Estimated by a model fitted to DFT

Interstitial Co beside a F atom occupying a N site in wurtzite GaN was studied in ML-estimated HSE06 (remark: shallow levels aren't counted), where its ε(+3/+1) measured down from the conduction band edge equals 1.44 eV.
Within ML-estimated HSE06, the first-neighbour pair formed by the Mn_i defect and an extra Na atom between lattice sites in zinc-blende SiC (remark: shallow levels aren't counted) is found to have a ε(+3/+2) referenced to the valence band edge of 0.49 eV.
Within ML-estimated HSE06, C on O's site next to Li on Y's site in cubic Y2O3 (Ia-3) is found to have a reaction energy gain for C_O(+6) + Li_Y(-1) → C_O–Li_Y(+5) of 3.63 eV.
Pt_i [+1] in wurtzite BeO was studied in surrogate r2SCAN, where its migration energy equals 1.11 eV.
Within ML-HSE06, Se migration by the interstitial mechanism in ZrSiO4 (I41/amd) (zircon-type, charge +2) is found to have a migration energy of 0.99 eV.
Within surrogate HSE06, one Ge atom in place of a host Zr atom immediately neighbouring Cr at an interstitial site in m-ZrO2 (remark: shallow levels aren't counted) is found to have a E(+1/0) − E_VBM of 3.41 eV.
Mg on Ga's site next to a vacancy of Ga in zinc-blende GaP (F-43m) was studied in estimated HSE06 (remark: shallow levels aren't counted), where its thermodynamic charge transition level (-2/-3) from the valence band equals 1.18 eV.
Within estimated HSE06, a nearest-neighbor pair of interstitial Cr and a S_As substitution in cubic GaAs (remark: shallow levels aren't counted) is found to have a transition level below conduction band (+1/0) of 0.11 eV.
A C_La substitution next to a Fe_i interstitial in hexagonal La2O3 was studied in surrogate HSE06, where its energy gain upon C_La(-5) + Fe_i(0) → C_La–Fe_i(-5) equals 1.82 eV.
Within ML-estimated HSE06, a vacant O site beside Cd on the Zr site in HfZrO4 (Pc) (an ordered alloy) is found to have a reaction energy gain for Cd_Zr(-2) + v_O(+2) → Cd_Zr–v_O(0) of 1.62 eV.
Diffusing Mn interstitials with charge +3 in SiGe (ordered zinc-blende) was studied in estimated HSE06, where its energy barrier for diffusion (excluding formation) equals 1.02 eV.
A complex of one Mg atom in place of a host Zn atom and the La-on-In substitution at nearest-neighbour separation in crystalline InGaZnO4, with Ga and Zn ordered in rows was studied in ML-predicted HSE06, where its binding energy (positive if they attract) (La_In(0) + Mg_Zn(0) → La_In–Mg_Zn(0)) equals 0.01 eV.
Within surrogate HSE06, a complex of the Hf-on-Ca substitution and Na occupying one Ca site at nearest-neighbour separation in fluorite CaF2 is found to have a charge-conserving binding energy for Hf_Ca(+2) + Na_Ca(-1) → Hf_Ca–Na_Ca(+1) of 0.97 eV.
Within ML-HSE06, yttrium in place of one boron atom next to a vacant nitrogen site in h-BN is found to have a binding energy of the 0 complex of 3.96 eV.
A complex of barium substituting for indium and a Sc_In substitution in bixbyite In2O3 was studied in surrogate HSE06, where its binding energy of the complex formed via Ba_In(-1) + Sc_In(0) → Ba_In–Sc_In(-1) equals 0.13 eV.
Within ML-HSE06, the 0 state of interstitial Mg in Al2O3 (corundum) is found to have a migration enthalpy of 1.84 eV.
A single Be interstitial next to the K_i defect in α-quartz SiO2 was studied in ML-estimated HSE06, where its neutral-state association energy equals 0.84 eV.
Within ML-estimated HSE06, interstitial Zr diffusion in ZnSe (F-43m) (zinc-blende, charge 0) is found to have a migration energy of 1.25 eV.
Within surrogate HSE06, a complex of substitutional Y on the Ga site and a single Y atom replacing Ga at nearest-neighbour separation in beta-Ga2O3 (C2/m) is found to have a neutral-state association energy of -0.02 eV.
Substitutional chlorine on the sulfur sublattice paired with manganese on the zinc site in zinc-blende ZnS was studied in ML-estimated HSE06, where its binding energy with pair and constituents neutral equals 1.62 eV.
A Pd atom occupying a C site paired with Sb substituting for C in cubic diamond (C) was studied in estimated HSE06, where its binding energy of the -1 complex equals 3.18 eV.
Within ML-HSE06, a nitrogen interstitial beside chlorine replacing a nitrogen atom in wurtzite AlN is found to have a binding energy (positive if they attract) (Cl_N(0) + N_i(-1) → Cl_N–N_i(-1)) of 3.32 eV.
Within estimated HSE06, substitutional Ta on the Sr sublattice beside Mg in place of one Ti atom in tetragonal SrTiO3 (remark: shallow levels aren't counted) is found to have a +1/0 level, VBM-referenced of 2.9 eV.
Silicon replacing a hafnium atom beside substitutional beryllium on the hafnium sublattice in baddeleyite-type HfO2 was studied in estimated HSE06, where its pair binding energy for a Fermi level at mid-gap equals 0.83 eV.
Within estimated HSE06, Cl on P's site next to Ga on P's site in zinc-blende InP is found to have a binding energy (positive if they attract) (Cl_P(+2) + Ga_P(0) → Cl_P–Ga_P(+2)) of 0.32 eV.
Vacancy-assisted O on Ni sites (with V_Ni) in orthorhombic NiSi was studied in ML-r2SCAN, where its activation energy for migration equals 2.31 eV.
Y on Si's site next to interstitial O in β-Si3N4 (P63/m) was studied in estimated HSE06 (remark: shallow levels aren't counted), where its ε(+1/0) − E_V equals 0.31 eV.
Li_Co bound to a nearest-neighbour Co vacancy in CoSi2 (fluorite-type) was studied in ML-estimated r2SCAN, where its diffusion barrier equals 2.7 eV.
Substitutional Ag on the Sn sublattice paired with Ca on the Sn site in rutile SnO2 (P42/mnm) was studied in ML-estimated HSE06 (remark: shallow levels aren't counted), where its transition level above valence band (+1/0) equals 0.47 eV.
Within surrogate HSE06, Sn on Ti's site next to Zr on Ti's site in rutile TiO2 (P42/mnm) is found to have an energy gain upon Sn_Ti(0) + Zr_Ti(0) → Sn_Ti–Zr_Ti(0) of -0.12 eV.
Within estimated HSE06, a nearest-neighbor pair of Bi replacing a Si atom and Ag on the Si site in silicon is found to have a stabilization energy of the pair in Ag_Si(-1) + Bi_Si(0) → Ag_Si–Bi_Si(-1) of 1.21 eV.
Within ML-predicted HSE06, Co interstitial, q = +3 in Sc2O3 (bixbyite) is found to have a migration enthalpy of 2.2 eV.